Surrogate-model predictions

* P63/mmc Ta4AlC3(0001) on P-3m1 Li2CeP2(0001): surrogate r2SCAN+rVV10 (remark: this method failed a lab check: work of separation) work of separation 2.1 J/m²
* orthorhombic CaAg (001)/hexagonal lithium peroxide (0001): surrogate r2SCAN+rVV10 (remark: this method failed a lab check: work of separation) work of separation 3.7 J/m²